Estimates, from a fitted model

Columns: ML-estimated lattice parameter [Å]; ML-estimated thermal conductivity κ [W/(cm K)]; ML-estimated volume per atom [Å³]; ML-estimated Young's modulus [GPa]; ML-estimated bulk modulus B [GPa]
Sn6Pd4Rh7 (Im-3m): 6.7 0.14 16.24 165 170
Sr3CaTa2O9 (P-3m1): 5.62 0.024 13.96 181 130
Rb₂TeH₆SO₁₀ (R3, rhombohedral): 9.4 0.008 12.59 32.0 27
NaK₅Se₄O₁₂Cl₂ (P4/mnc, tetragonal): 7.2 0.011 18.37 30.4 24
Mo₀.₉₄Co₀.₀₆ (Im3̄m, cubic): 3.80 0.61 15.26 309 270
CuBiZrS4 (Fd-3m): 10.2 0.009 22.0 62 63
Fe2MnSn (Fm-3m): 6.09 0.070 13.85 148 120
Pb₂Cr₃Te₂ (R3̄m, rhombohedral): 5.37 0.021 23.6 52 45
SnS1.9Se0.1 (P-3m1): 3.76 0.034 23.0 52 30
Ga₀.₃₂Fe₀.₆₈Sb (F4̄3m, cubic): 6.17 0.09 20.2 126 90
TaFe1.51V0.49 (P63/mmc): 4.59 0.08 13.51 265 240
Ag₂Cu₂BaO₄ (P4/nbm, tetragonal): 6.4 0.016 15.16 65 69
V₃Sr₂KO₁₀ (P4/mmm, tetragonal): 8.2 0.016 15.64 65 50
Li₉NO₃ (Pm3̄m, cubic): 4.69 0.047 8.89 125 66
TiBFe (P6̄2m, hexagonal): 5.99 0.26 10.52 364 220
Ba₂S₁₇ (R3̄m, rhombohedral): 11.7 0.010 25.8 21.5 15